{"compound": "hexagonal NiPtCr", "space_group": "P-6m2", "method": "ML-r2SCAN meta-GGA", "bare plasma frequency ω_pl [eV]": 3.99}
{"compound": "orthorhombic NiCa₂₆F₅₄", "space_group": "Immm", "method": "ML-r2SCAN meta-GGA", "predicted band-gap energy [eV]": 3.34}
{"compound": "amorphous Al₂O₃/crystalline NiRh interface", "method": "ML-r2SCAN meta-GGA", "remark": "a learned potential made the glass", "unrelaxed work of separation [J/m^2]": 1.30}
{"compound": "Mn solute in Au at 750 K", "method": "ML-r2SCAN meta-GGA", "free energy of solute segregation to grain boundaries [eV]": -0.05}
{"compound": "amorphous Se24Sb26Si7Te32S11", "method": "an ML model of a learned potential", "mass density [g/cm3]": 4.89}
{"compound": "cubic CuCo₂FeGa₂Al", "space_group": "F-43m", "method": "ML-r2SCAN meta-GGA", "predicted band-gap energy [eV]": 0.00}
{"compound": "tetragonal HfO₂", "space_group": "P4₂/mnm", "system": "oxygen monovacancy (V_O)", "method": "ML-PBE0", "remark": "further charges may be stable", "trap level E_t − E_v (+1/0) [eV]": 4.37}
{"compound": "orthorhombic WRhYO₆(310) surface", "space_group": "Pna2₁", "method": "ML-r2SCAN meta-GGA", "r²SCAN adsorption energy of O [eV]": 0.98}
{"compound": "monoclinic Sn₃LaSe₆(001) surface", "space_group": "P2₁/m", "method": "ML-r²SCAN+rVV10", "electron work function [eV]": 5.15}
{"compound": "52.1ZrO₂–21.2Al₂O₃–26.7BaO glass (mol%)", "method": "ML-r2SCAN meta-GGA", "remark": "a learned potential made the glass", "ε(0)": 15.1}
{"compound": "tetragonal Au₄La₉Ac₃O₂₄", "space_group": "P4₂/m", "method": "ML-HSE06 hybrid DFT", "high-frequency dielectric constant ε_∞": 4.46}
{"compound": "tetragonal Ga₃Cr₄Ni", "space_group": "I4/mmm", "method": "ML-r2SCAN meta-GGA", "predicted band-gap energy [eV]": 0.00}